NaBa₂KO₅ (Pm) by ML-r2SCAN → predicted minimum direct band gap with spin-orbit coupling 2.89 eV
RbTb₁₂Ge₉IrO₄₀ (Pmm2) by ML-r2SCAN shifted to the HSE06 gap → photon energy hν at the 1 per micron onset of direct absorption 2.25 eV
In₅Ba₆N (Imm2) by ML-r2SCAN → ratio of absorption cross-section to particle volume for a small sphere suspended in water at wavelengths of 700 to 1350 nm 5.33 μm²/μm³
Mo₂WKSe₃ (P2₁/m) by ML-r2SCAN → net spin moment 0.000 μB/atom